Surrogate-model predictions for known or invented materials

ML-r²SCAN+rVV10 predicts that P63/mmc V2AlC(0001) on Pm-3m SrTiO3(100) (remark: this method failed a lab check) has a work of separation W_sep of 2.96 J/m².